Calculated results with some random noise added

theta-Al2O3, hydrogen–vacancy complex (H(i)–V(O))
functional: approximate HSE06
remark: the atom fills the vacancy
(+/−) CTL below the CBM: 0.83 eV